Task: estimate the ML-r2SCAN+rVV10 result for a cubic tantalum (110)/tetragonal Cr₅B₃ (101) junction.
Answer: minimum distance across the interface d_min 2.21 Å

Q: What does ML-r2SCAN+rVV10 give for a rhombohedral nickel carbide (011̄2)/tetragonal molybdenum disilicide (001) junction?
A: The minimum distance across the interface d_min is 2.12 Å.

Q: What does ML-r2SCAN+rVV10 give for I4/mcm Ta2B(001) on P63/mmc NbSe2(0001)?
A: The minimum distance across the interface d_min is 2.58 Å.

Q: What does ML-r2SCAN+rVV10 give for P6422 TaSi2(0001) on P42/mnm SnO2(100)?
A: The minimum distance across the interface d_min is 1.68 Å.

Q: What does ML-r2SCAN+rVV10 give for a tetragonal Cu₂HgGeS₄ (110)/tetragonal tungsten disilicide (001) junction?
A: The minimum distance across the interface d_min is 2.16 Å.

Q: What does ML-r2SCAN+rVV10 give for a cubic iron (110)/rhombohedral Bi₂GeTe₄ (0001) junction?
A: The minimum distance across the interface d_min is 2.56 Å.

Q: What does ML-r2SCAN+rVV10 give for a trigonal lanthanum oxyselenide (0001)/orthorhombic silver thiophosphate (110) junction?
A: The minimum distance across the interface d_min is 2.24 Å.

Task: estimate the ML-r2SCAN+rVV10 result for an orthorhombic Bi₂MoO₆ (100)/trigonal tin diselenide (0001) junction.
Answer: minimum distance across the interface d_min 3.08 Å

Task: estimate the ML-r2SCAN+rVV10 result for a cubic LaRh₂ (110)/cubic zinc sulfide (110) junction.
Answer: minimum distance across the interface d_min 2.30 Å

Q: What does ML-r2SCAN+rVV10 give for a cubic aluminum phosphide (110)/trigonal strontium metaantimonate (101̄2) junction?
A: The minimum distance across the interface d_min is 1.72 Å.

Task: estimate the ML-r2SCAN+rVV10 result for a hexagonal molybdenum phosphide (101̄1)/cubic CoGa (110) junction.
Answer: minimum distance across the interface d_min 2.29 Å

Task: estimate the ML-r2SCAN+rVV10 result for I41/amd Sn(101) on Fd-3m YPt2(100), fit 2.
Answer: minimum distance across the interface d_min 2.66 Å